Estimated by a model fitted to DFT

ML-r2SCAN+rVV10 gives Hf(0001) [P63/mmc] on W2B(101) [I4/mcm] an ideal work of separation (W_sep) of 5.38 J m-2.